Task: estimate the ML-DD-RSH-CAM result for Li_{Cd} in cubic Cd4SeTe3 (P-43m) (remark: further charges may be stable).
Answer: (0/1−) acceptor level above the valence band 0.08 eV

Q: What does ML-HSE06 hybrid DFT give for Sb_{Se} in tetragonal In2SSe2 (I4_1md) (remark: further charges may be stable)?
A: The (0/1−) acceptor level above the valence band is 1.21 eV.

Q: What does ML-r2SCAN with HSE06 band edges give for F_{S} in orthorhombic CuNiS3Sb (P2_12_12_1) (remark: further charges may be stable)?
A: The (0/1−) acceptor level above the valence band is 1.17 eV.

Task: estimate the ML-HSE06 hybrid DFT result for Ta_{Sn} in trigonal BiO6SbSn (P-31c) (remark: further charges may be stable).
Answer: (0/1−) acceptor level above the valence band 3.25 eV

Q: What does ML-DD-RSH-CAM give for Li_{Be} in tetragonal As2BeSi (I-42d) (remark: further charges may be stable)?
A: The (0/1−) acceptor level above the valence band is 0.05 eV.

Task: estimate the ML-HSE06 hybrid DFT result for Pb_{Zr} in tetragonal O8PbZr3 (I-42m) (remark: further charges may be stable).
Answer: (0/1−) acceptor level above the valence band 2.73 eV

Task: estimate the ML-HSE06 hybrid DFT result for Tl_{Pb} in monoclinic B5NaO9Pb (P2_1/c) (remark: further charges may be stable).
Answer: (0/1−) acceptor level above the valence band 1.86 eV

Task: estimate the ML-HSE06 hybrid DFT result for S_{Mo} in trigonal Mo2S3Se (P3m1) (remark: further charges may be stable).
Answer: (0/1−) acceptor level above the valence band 0.81 eV

Task: estimate the ML-r2SCAN+rVV10 with HSE06 band edges result for Sc_{Cd} in rhombohedral As4CdIn4S (R3m) (remark: further charges may be stable).
Answer: (0/1−) acceptor level above the valence band 0.87 eV

Q: What does ML-HSE06 hybrid DFT give for Fe on Mg's site in Mg3Cd2O5 (R-3m) (remark: further charges may be stable)?
A: The (0/1−) acceptor level above the valence band is 3.50 eV.

Task: estimate the ML-HSE06 hybrid DFT result for P_{Se} in monoclinic CuGaSeTe (Cc) (remark: further charges may be stable).
Answer: (0/1−) acceptor level above the valence band 0.05 eV

Task: estimate the ML-r2SCAN with HSE06 band edges result for Zr_{Si} in cubic N4Si3 (Fd-3m) (remark: further charges may be stable).
Answer: (0/1−) acceptor level above the valence band 4.83 eV

Q: What does ML-DD-RSH-CAM give for Li_{Zn} in rhombohedral O3SnZn (R-3) (remark: further charges may be stable)?
A: The (0/1−) acceptor level above the valence band is 1.74 eV.

Q: What does ML-DD-RSH-CAM give for Mg_{Li} in trigonal I6Li2O18Pt (P3) (remark: further charges may be stable)?
A: The (0/1−) acceptor level above the valence band is 3.43 eV.

Task: estimate the ML-r2SCAN with HSE06 band edges result for Nb_{Zr} in orthorhombic Lu2O5Zr (Cmcm) (remark: further charges may be stable).
Answer: (0/1−) acceptor level above the valence band 4.91 eV

Task: estimate the ML-r2SCAN with HSE06 band edges result for P on In's site in InGaP2 (I-42d) (remark: further charges may be stable).
Answer: (0/1−) acceptor level above the valence band 1.76 eV

Task: estimate the ML-HSE06 hybrid DFT result for C on Ca's site in CaZnSiO4 (Cmcm) (remark: further charges may be stable).
Answer: (0/1−) acceptor level above the valence band 4.44 eV

Q: What does ML-r2SCAN with HSE06 band edges give for Al_{Si} in tetragonal As4Cd2SiSn (I-4) (remark: further charges may be stable)?
A: The (0/1−) acceptor level above the valence band is 0.01 eV.

Task: estimate the ML-HSE06 hybrid DFT result for O_{i} in rhombohedral AgO2Sc (R-3m) (remark: further charges may be stable).
Answer: (0/1−) acceptor level above the valence band 1.67 eV

Task: estimate the ML-r2SCAN with HSE06 band edges result for N_{O} in trigonal O6PdSrTe (P312) (remark: further charges may be stable).
Answer: (0/1−) acceptor level above the valence band 2.78 eV

Task: estimate the ML-r2SCAN+rVV10 with HSE06 band edges result for F_{Se} in orthorhombic SSeSi (Cmmm) (remark: further charges may be stable).
Answer: (0/1−) acceptor level above the valence band 2.09 eV

Q: What does ML-r2SCAN with HSE06 band edges give for Li_{Hg} in orthorhombic FHgPSr (Pbca) (remark: further charges may be stable)?
A: The (0/1−) acceptor level above the valence band is 0.16 eV.

Task: estimate the ML-HSE06 hybrid DFT result for P_{S} in monoclinic O7PdS2 (P2_1/c) (remark: further charges may be stable).
Answer: (0/1−) acceptor level above the valence band 1.03 eV

Q: What does ML-r2SCAN with HSE06 band edges give for Ca_{i} in monoclinic Bi2Ca6Si (P2_1/c) (remark: further charges may be stable)?
A: The (0/1−) acceptor level above the valence band is 0.91 eV.

Q: What does ML-HSE06 hybrid DFT give for Cl_{O} in hexagonal LiNbO2 (P6_3/mmc) (remark: further charges may be stable)?
A: The (0/1−) acceptor level above the valence band is 2.02 eV.

Task: estimate the ML-r2SCAN+rVV10 with HSE06 band edges result for Va_{P} in hexagonal In2P2Sr (P6_3/mmc) (remark: further charges may be stable).
Answer: (0/1−) acceptor level above the valence band 0.42 eV

Q: What does ML-r2SCAN+rVV10 with HSE06 band edges give for Li_{Zn} in orthorhombic Ba3Cs2S9ZnZr2 (Fddd) (remark: further charges may be stable)?
A: The (0/1−) acceptor level above the valence band is 0.64 eV.

Q: What does ML-r2SCAN+rVV10 with HSE06 band edges give for In on Sb's site in AlSb (F-43m) (remark: further charges may be stable)?
A: The (0/1−) acceptor level above the valence band is 0.52 eV.

Q: What does ML-DD-RSH-CAM give for Sn on P's site in CdGaPS (R3m) (remark: further charges may be stable)?
A: The (0/1−) acceptor level above the valence band is 1.05 eV.

Q: What does ML-r2SCAN with HSE06 band edges give for K_{Ba} in triclinic AsBaF7 (P-1) (remark: further charges may be stable)?
A: The (0/1−) acceptor level above the valence band is 2.02 eV.

Q: What does ML-DD-RSH-CAM give for Al_{Sn} in kesterite Cu2S4SnZn (remark: further charges may be stable)?
A: The (0/1−) acceptor level above the valence band is 0.51 eV.

Q: What does ML-HSE06 hybrid DFT give for P on S's site in BaS3 (P-421m) (remark: further charges may be stable)?
A: The (0/1−) acceptor level above the valence band is 1.11 eV.